Machine-learning estimates for possibly hypothetical materials (not simulated directly).

La3Y3In2Se12 (space group Immm, #71), V_Se⁰, selenium-rich environment; ML-r²SCAN; formation energy: 2.1 eV
Na2Hf4CuAg5O9 (space group P-4m2); ML-r²SCAN; ΔH_f: -2.2 eV per atom